According to ML-HSE, BiMgGaSe₄ (space group I4̄, No. 82) has an estimated energy gap of 2.19 eV.

According to ML-HSE, Mg₃Ca₃Sb₂N₂ (space group P6₃/mmc, No. 194) has an estimated energy gap of 1.50 eV.

According to ML-HSE, CuZr16Br31 (space group R3m) has an estimated energy gap of 0.96 eV.

At the ML-HSE level, DyW₂SbO₉ (space group I2₁2₁2₁, No. 24) (remark: 4f levels left out) shows an estimated energy gap of 4.74 eV.

At the ML-HSE level, Sr3GaSb3 (space group Pnma) shows an estimated energy gap of 0.51 eV.

According to ML-G0W0 with spin-orbit coupling, Li₂Ge₃I₈ (space group C2/m, No. 12) has an estimated energy gap of 3.03 eV.

According to ML-HSE, RbAg15Ga16O24S8 (space group P1) has an estimated energy gap of 1.75 eV.

At the ML-HSE level, Ba₂Ge₃O₈ (space group P2₁, No. 4) shows an estimated energy gap of 5.12 eV.